Estimates from a network trained on simulations (not first-principles results):

With ML-r2SCAN+rVV10, we obtain for non-crystalline BHfTiOx (B:Hf:Ti = 57:39:4) (remark: a learned potential made the glass) a mass per unit volume of 5.3 g/cc.

With ML-r2SCAN+rVV10, we obtain for amorphous Si58P42 oxynitride with 35% N (remark: a learned potential made the glass) a mass per unit volume of 2.7 g/cc.

Calculations on amorphous Zn57W16In16Mg11 oxide with ML-r2SCAN+rVV10 (remark: a learned potential made the glass) yield a mass per unit volume of 6.1 g/cc.

With ML-r2SCAN meta-GGA, we obtain for a-Cu–Ni–Al–B (48 at.% Cu, 17 at.% Ni, 11 at.% Al and 24 at.% B) (remark: a learned potential made the glass) a mass per unit volume of 7.3 g/cc.